{"compound": "AgCuInGaS4", "space_group": "I-4", "system": "(211) surface plane", "method": "ML-r2SCAN+rVV10", "surface energy per unit area [J m-2]": 0.72}